SrBi6O4(PO4)4 (space group P-1) by ML-r2SCAN -> K0 68 GPa
Sr2Ca2SbPO (space group I4mm) by ML-r2SCAN+rVV10 -> mh* 0.39 mₑ
Os on BP(110) by ML-r2SCAN -> interfacial energy per unit area (γ_int) 2.36 J m⁻²
glassy Ge₀.₃₅Te₀.₄₂Se₀.₂₃ by ML-r2SCAN with HSE06's shift (remark: a learned potential made the glass; this method failed a lab check) -> predicted Tauc band gap 0.69 eV
BiSrO₂I (space group #63), zirconium replacing strontium (Zr_Sr) by ML-r2SCAN with HSE06 band edges (remark: further charges may be stable) -> E(1+/0) - E_VBM 3.25 eV
HfZnO₃ (space group #161), praseodymium replacing zinc (Pr_Zn) by ML-r2SCAN with HSE06 band edges (remark: further charges may be stable; 4f levels left out) -> E(1+/0) - E_VBM 5.09 eV
Co₂PrB₂ (space group #14) by ML-r2SCAN -> plasma frequency ωp 2.03 eV
Ca2Zn2Te3Au2Se3 (space group P-1) by ML-r2SCAN+rVV10 -> mh* 0.61 mₑ